Approximate values from a learned model for known or invented materials

C6Ga4Ta2Ti3 (space group #12), v_C (q = 0), carbon chemical potential at its upper limit; ML-DFT (r2SCAN); formation energy 0.90 eV
Co4Cr6Na5O20 (space group #227), (100) surface; ML-DFT (r2SCAN); surface energy 1.10 J/m2
NaO2Sc (space group #141); ML-DFT (r2SCAN); mean lattice thermal conductivity with one isotope of each element at 300 K by the Boltzmann equation in r2SCAN 9.8 W/(m K)
Ag4Mg2Zn3 (space group #64), (011) surface; ML-DFT (r2SCAN); work function 4.14 eV